Estimated by a model fitted to DFT

| Crystal | Symmetry | System | Functional | Remark | Result |
|---|---|---|---|---|---|
| β-SiC | - | interstitial Cl atom neighboring a Pt dopant on a C site | estimated HSE06 | shallow levels aren't counted | transition level above valence band (+2/+1) 0.68 eV |
| monoclinic HfO$_{2}$ | - | Cd dopant on a Hf site neighboring an Al dopant on a Hf site | surrogate HSE06 | shallow levels aren't counted | transition level above valence band (-1/-3) 1.78 eV |
| alpha-quartz SiO$_{2}$ | #154 | S dopant on an O site neighboring a Hf dopant on a Si site | estimated HSE06 | shallow levels aren't counted | transition level above valence band (+1/0) 2.15 eV |